Neural-network predictions (not simulated directly):

Calculations on Ba$_{7}$Bi$_{4}$O$_{19}$ (barium bismuth oxide) in No. 12 with ML-DFT-HSE06 yield an effective mass of electrons of 0.64 m_e.
With ML-r²SCAN+rVV10, we obtain for Cs$_{2}$LaPo$_{2}$Br in No. 166 an effective mass of electrons of 0.78 m_e.
Calculations on K$_{3}$LiZnTeO$_{6}$ in No. 5 with ML-DFT-r2SCAN yield an effective mass of electrons of 0.48 m_e.
Calculations on Cu2Mn(PO4)2 in P-1 with ML-r²SCAN+U yield an effective mass of electrons of 10.4 m_e.
Calculations on C$_{5}$H$_{10}$F$_{3}$MoO$_{2}$ in No. 2 with ML-r²SCAN+rVV10 yield an effective mass of electrons of 21.7 m_e.
With ML-DFT-r2SCAN, we obtain for La2Mg3N4 in P-3m1 an effective mass of electrons of 0.66 m_e.
With ML-DFT-r2SCAN, we obtain for Mg$_{3}$HfO$_{5}$ (magnesium hafnium oxide) in No. 62 an effective mass of electrons of 0.60 m_e.
With ML-r²SCAN+rVV10, we obtain for SmTl2C2S7 in C2/c, #15 an effective mass of electrons of 1.25 m_e.
With ML-r²SCAN+rVV10, we obtain for BeC$_{3}$N$_{3}$F$_{23}$ in No. 7 an effective mass of electrons of 6.0 m_e.
Calculations on Rb$_{2}$BaGeCl$_{6}$ in No. 8 with ML-r²SCAN+rVV10 yield an effective mass of electrons of 1.00 m_e.
With ML-DFT-r2SCAN, we obtain for Al4O2SeS in Pm an effective mass of electrons of 0.58 m_e.
Calculations on K$_{2}$MgZnF$_{6}$ (potassium magnesium zinc fluoride) in No. 123 with ML-r²SCAN+rVV10 yield an effective mass of electrons of 0.56 m_e.
Calculations on LiNi$_{2}$O(PO$_{4}$) in No. 109 with ML-r²SCAN+U yield an effective mass of electrons of 7.5 m_e.
Calculations on C6H4Al2S3 in Cc with ML-r²SCAN+rVV10 yield an effective mass of electrons of 3.7 m_e.
Calculations on Sr$_{10}$AsP$_{3}$S$_{4}$ in No. 4 with ML-DFT-r2SCAN yield an effective mass of electrons of 0.41 m_e.
With ML-DFT-r2SCAN, we obtain for MgGaAsO in P21/c an effective mass of electrons of 0.179 m_e.